Surrogate-model predictions

ML-predicted r2SCAN+rVV10 predicts that Zr5Te6(11-20) on an AgCd2GaS4(100) substrate (remark: this method failed a lab check: work of separation) has an ideal work of separation of 1.42 J/m2. ML-predicted r2SCAN+rVV10 gives Nb4O5(100) on an YZn(100) substrate an ideal work of separation of 3.35 J/m2. ML-predicted r2SCAN+rVV10 gives TaN(10-11) (P-62m) on a SrZnF4(001) substrate (remark: this method failed a lab check: work of separation) an ideal work of separation of 1.52 J/m2. ML-predicted r2SCAN+rVV10 predicts that Sn(100) on a monoclinic ZrO2(11-1) substrate (remark: this method failed a lab check: work of separation) has an ideal work of separation of 0.53 J/m2.